{"compound": "film of Pd₃S(001) on TiS₂(0001)", "method": "ML-r²SCAN+rVV10 with HSE06 band edges", "remark": "this method failed a lab check", "n-type Schottky barrier height [eV]": 0.3}